Values estimated by a neural network for possibly hypothetical materials (not first-principles results):

According to ML-r²SCAN, Fe6NbP4 [P-6m2, No. 187] has an E_f of -0.43 eV/atom. At the ML-r²SCAN level, GaMg2Cu2Sc [P-3m1, No. 164] shows a bulk elastic modulus of 78 GPa. According to ML-r2SCAN+rVV10, amorphous aluminum zirconium boron silicon oxynitride (Al0.3Zr0.25B0.23Si0.22O0.779N0.637) (remark: a learned potential made the glass) has a dens. of 3.59 g/cm^3. At the ML-r2SCAN+rVV10 level, Ir4TiCr [P2/m, No. 10] shows an E_f of -0.50 eV/atom. According to ML-r2SCAN+rVV10, monolayer GaTe on TaC(100) has an unrelaxed work of separation W_sep of 0.56 J m⁻². According to ML-HSE06, an yttrium-for-sodium substitution (Y_{Na}) in Na3HPo [Pm-3m, No. 221] (remark: further charges may be stable) has a (0/1-) defect level above the top of the valence band of 2.86 eV. At the ML-r2SCAN+rVV10 level, La5CaP6 [C2/m, No. 12] shows an estimated VBM–CBM gap of 0.00 eV. At the ML-r²SCAN level, the (10-14) surface plane of Ti3Pr2O9 [P-3c1, No. 165] shows a surface formation energy of 1.16 J m⁻². At the ML-r2SCAN with hybrid band edges level, amorphous In0.6Mg0.4O1.3 on 4H-SiC (remark: a learned potential made the glass; this method failed a lab check) shows an E_c(In0.6Mg0.4O1.3) - E_c(4H-SiC) of -1.85 eV. At the ML-r²SCAN level, NiZn on ZnSe(110) shows an interface energy per unit area of 1.07 J m⁻². At the ML-r2SCAN+rVV10 level, amorphous Hf0.36Sc0.35Ti0.22Pb0.07O1.75 (remark: a learned potential made the glass) shows a ΔE_f of -3.54 eV/atom. According to ML-HSE06, a magnesium-for-aluminum substitution (Mg_{Al}) in AlN [P4_2/mnm, No. 136] (remark: further charges may be stable) has a (0/1-) defect level above the top of the valence band of 0.77 eV. At the ML-r²SCAN level, VTa4Ge3 [I4/mcm, No. 140] shows an estimated VBM–CBM gap of 0.00 eV. According to ML-HSE06, La3WO9Bi [P6_3, No. 173] has an optical permittivity ε_opt of 4.44. According to ML-r2SCAN+rVV10, amorphous Hf0.74Si0.17La0.09O1.96 (remark: a learned potential made the glass) has a dens. of 7.94 g/cm^3. At the ML-r2SCAN with hybrid band edges level, amorphous Al0.9Zr0.1O1.55 on 4H-SiC (remark: a learned potential made the glass; this method failed a lab check) shows an E_c(Al0.9Zr0.1O1.55) - E_c(4H-SiC) of 1.16 eV. At the ML-r2SCAN+rVV10 level, Cd(0001) on LaB6(111) (calcium hexaboride structure) (remark: this method failed a lab check) shows a work of separation W_sep of 0.88 J m⁻². At the ML-r²SCAN level, ScMgSi6N5O5 [P6_3/mcm, No. 193] shows an optical dielectric constant calculated with r2SCAN of 4.08. At the ML model of a learned potential level, amorphous As82Al18 oxide shows a dens. of 3.35 g/cm^3. According to ML-HSE06 + spin-orbit coupling, MgSe/Al0.125Ga0.875As on GaP(110) (remark: this method failed a lab check) has an E_v(MgSe) - E_v(Al0.125Ga0.875As) of -1.77 eV. According to ML-r²SCAN, Ti6Bi7SrO24 [P1, No. 1] has a m_e* of 4.3 m_e. According to ML-r2SCAN+D3, amorphous Ge27Si10Se37S26 (remark: a learned potential made the glass) has a formation energy E_f of -0.30 eV/atom. According to ML-r²SCAN, the HfSiO4/ZrTa interface (remark: a learned potential made the glass; this method failed a lab check) has an effective work function of 3.96 eV. According to an ML model of a learned potential, amorphous Ti0.58Si0.22La0.2O1.9 has a dens. of 4.39 g/cm^3.